Approximate values: calculated results with some random noise added.

At the approximate DFT (r2SCAN) level, the highest saddle-point energy for solute jumps for vacancy-mediated molybdenum diffusion on the copper sublattice in Cu is 0.8 eV.
If approximate dielectric-dependent hybrid with spin–orbit coupling is used for the β-Al₀.₇₅In₀.₅Ga₀.₇₅O₃/β-Ga₁.₅Al₀.₅O₃ heterojunction (substrate: β-Ga₂O₃(010)), the resulting conduction band offset (β-Al₀.₅Ga₁.₅O₃ relative to β-Al₀.₇₅In₀.₅Ga₀.₇₅O₃) is 0.4 eV.
Checked the approximate DFT (r2SCAN) E_seg (relative to bulk GaAs) for interfacial B occupying Al or Ga lattice sites in the AlAs/GaAs(001) heterostructure (0.78×10¹⁴ per cm²) and got 0.01 eV.
What does approximate r2SCAN (Ansatz, mesh ang: 32) give for the segregation energy per defect of the Co Σ27(115) GB with O segregated to interstitial position 1? -1.3 eV.
Here the segregation energy per defect for a 2× Mo Σ5(310) grain-boundary supercell with C inserted interstitially at site 3 is given by approximate r2SCAN (VASP, on a learned potential's structure, coarse mesh) as -2.36 eV.
Based on approximate PBE0, the metastable (+/0) defect level above the top of the valence band for a complex of strontium substituting for hafnium and the hydrogen interstitial in monoclinic HfO₂ (P2₁/c) (remark: the host may rearrange around Sr_Hf–H_i(+1)) is estimated at about 1.06 eV.
For vacancy-mediated indium diffusion on the gallium sublattice in β-Ga₂O₃ (C2/m, triply negative) (remark: The r2SCAN search in the smaller supercell gave a path whose top lies 0.4 eV above this path's highest saddle in that same cell), we find the approximate hybrid DFT (HSE06) E_mig along [0 1 0] to be about 1.8 eV.
The energy change on moving the impurity from the main interface site to the Ge site in the first atomic layer of Si₀.₅Ge₀.₅ obtained with approximate DFT (r2SCAN) for Bi in place of Ge or Si at the interface of Si0.5Ge0.5 on Si(001) (1.69×10¹⁴ per cm²) (remark: the alloy is an ordered stand-in) is about 0.02 eV.
At the approximate r2SCAN (Ansatz, unrelaxed) level, the E_seg (bulk → site) for the C-for-Ge substitution at plane 2, site 3 (1 Ge + 3 Si coordination) in a-Ti₀.₃₃(Si,Ge)0.67-on-Si₀.₅Ge₀.₅ contact sample 1 is 0.07 eV.
